Y3S4 (Pm-3m) was studied in ML-r2SCAN+rVV10, where its predicted band gap equals 0.0 eV.

orthorhombic Ti4V9Fe11 (Cmmm) was studied in ML-DFT-r2SCAN, where its formation enthalpy equals -0.1 eV atom⁻¹.

Within ML-DFT-HSE06, rhombohedral KNpS2 (R-3m) is found to have a predicted band gap of 1.3 eV.

rhombohedral Y6Mg2V38B9Ir3 (R3) was studied in ML-DFT-r2SCAN (remark: without LO-TO splitting), where its maximum zone-center phonon frequency (no LO-TO splitting) equals 567 cm⁻¹.

melt-quenched amorphous SiC (atomic ratio Si:C = 45:55, ρ = 2.236 g/cm³) was studied in ML-r2SCAN+rVV10 (remark: a learned potential made the glass), where its elastic modulus equals 179 GPa.

Within ML-DFT-r2SCAN, orthorhombic Si2Os3O10 (Cmmm) is found to have a formation enthalpy of -1.7 eV atom⁻¹.

melt-quenched amorphous S-As-Si-Ge (18 at.% As, 13 at.% Si and 4 at.% Ge, balance S) was studied in ML-r2SCAN+D3 (remark: a learned potential made the glass), where its energy of formation (E_form) equals -0.3 eV atom⁻¹.

melt-quenched amorphous Sn-S-Sb-Se (30 at.% S, 27 at.% Sb and 12 at.% Se, balance Sn) was studied in ML-r2SCAN+rVV10 (remark: a learned potential made the glass), where its density equals 5.1 g/cm^3.

monoclinic KNaCrGaPd2O8 (P21) was studied in ML-DFT-r2SCAN, where its ε∞ equals 5.4.

The neutral point defect Vac_W in orthorhombic WCr2Pt8 (Immm) (W-rich) was studied in ML-DFT-r2SCAN, where its E_f equals 1.7 eV.

Within ML-DFT-r2SCAN, the (110) surface of PbMo4O12 (Im-3m) is found to have a work function of 5.3 eV.

Within ML-DFT-r2SCAN, hexagonal LaBiS2 (P63/mmc) is found to have a me* of 0.4 m_e.